# Predictions of a model fitted to DFT for materials that may not exist

ZnBaO2(10-11) surface (R-3m) | ML-r²SCAN+rVV10 | IP: 3.64 eV